A fitted model's guesses for possibly hypothetical materials (not calculations):

When a neutral Sr vacancy in Sr2TiSnO6 (C2/m) (Sr-rich) is calculated with ML-r2SCAN, the formation energy is 9.77 eV.